According to an ML model of a dielectric-dependent hybrid with spin–orbit coupling, a NaNb0.5Ta0.5O3/AgTaO3 heterostructure on SrGeO3(001) (remark: this method failed a lab check) has an electron barrier from NaTa0.5Nb0.5O3 into AgTaO3 of 0.09 eV.
At the ML-r2SCAN with HSE06 band edges level, the germanium vacancy (V_Ge) in Ba1 Ge2 N2 O2 (space group Pbcn, #60) (remark: further charges may be stable) shows an acceptor level (−1/0) above Ev of 2.74 eV.